Rough figures, taken from calculations and perturbed at random

| Compound | Symmetry | Case | Method | Remark | Result |
|---|---|---|---|---|---|
| monoclinic ZrO₂ | - | pair made of Si replacing Zr and N replacing O | approximate HSE06 | - | binding energy E_b for (N_O–Si_Zr)⁻¹ formed from N_O⁻¹ + Si_Zr⁰ (positive means attraction) 0.43 eV |
| Si | - | In diffusing interstitially, singly positive | approximate r²SCAN | - | migration energy (E_m) for three-dimensional transport 0.64 eV |
| monoclinic HfO₂ | No. 14 | pair made of N replacing O and Lu replacing Hf | approximate HSE06 | - | binding energy E_b for (Lu_Hf–N_O)⁻² formed from Lu_Hf⁻¹ + N_O⁻¹ (positive means attraction) -0.54 eV |
| low quartz (SiO₂) | - | pair made of Ge replacing Si and F replacing O | approximate HSE06 | the host may rearrange around F_O(0) | binding energy E_b for neutral defects (positive means attraction) 0.99 eV |